amorphous Si₀.₉₇Ti₀.₀₃O₁.₃₁N₀.₄₆
functional: ML-r²SCAN
remark: a learned potential made the glass
ΔE_form: -2.34 eV atom⁻¹

SrBa₃Si₂Se₈ (I4̄3m), (211) surface plane, from the bulk band edges
functional: ML-r2SCAN+rVV10
ionisation energy: 5.08 eV